1. Y3Ir7Ga2 (R-3m): ML-DFT (r2SCAN) R(450 nm) 59.9 %
2. YRhAu₂ (No. 119): ML-DFT (r2SCAN) minimum Drude plasma frequency over polarization directions 3.97 eV